Values estimated by a neural network.

[ML-r2SCAN+rVV10 with HSE06 band edges] Fm-3m PbSe(100) on F-43m GaAs(111)B: CBO (PbSe − GaAs) = -1.25 eV